## Cu$_{2}$Al$_{2}$Te$_{3}$S (space group C2), bismuth at the tellurium position, in the growth regime where the defect forms most readily
ML-r2SCAN+rVV10 with HSE06 band edges results
remark: further charges may be stable
defect formation enthalpy with the Fermi energy at midgap: 1.26 eV

## indium(III) arsenide (space group P6$_{3}$mc), potassium in an interstitial position
an ML model of the study of a defect (r2SCAN+rVV10, against HSE06's band edges) results
remark: further charges may be stable
formation energy of the defect with the Fermi level at mid-gap, under growth conditions that favour it: 1.09 eV

## RuInGaF$_{6}$ (space group P3m1), vacancy on the fluorine sublattice, in the growth regime where the defect forms most readily
ML-r2SCAN with HSE06 band edges results
remark: further charges may be stable
defect formation enthalpy with the Fermi energy at midgap: 1.38 eV

## La$_{4}$Zn$_{3}$O$_{4}$TeSe$_{2}$S$_{2}$ (space group I$\bar{4}$m2), phosphorus at the selenium position
an ML model of the study of a defect (r2SCAN, against HSE06's band edges) results
remark: further charges may be stable
formation energy of the defect with the Fermi level at mid-gap, under growth conditions that favour it: 0.36 eV

## strontium chlorofluoride (space group P4/nmm), oxygen at the fluorine position, in the growth regime where the defect forms most readily
ML-r2SCAN with HSE06 band edges results
remark: further charges may be stable
defect formation enthalpy with the Fermi energy at midgap: 0.23 eV

## RbEuMo2O8 (space group Pbcn), Eu on Mo's site, in the growth that favours it most
ML-r2SCAN with HSE06 band edges results
remark: further charges may be stable
defect formation enthalpy with the Fermi energy at midgap: 3.28 eV

## barium zincate (space group Pnma), hydrogen in an interstitial position, in the growth regime where the defect forms most readily
ML-r2SCAN with HSE06 band edges results
remark: further charges may be stable
defect formation enthalpy with the Fermi energy at midgap: 0.61 eV

## BiSbTe$_{3}$ (space group P2/m), thallium at the bismuth position, in the growth regime where the defect forms most readily
ML-r2SCAN+rVV10 with HSE06 band edges results
remark: further charges may be stable
defect formation enthalpy with the Fermi energy at midgap: 0.05 eV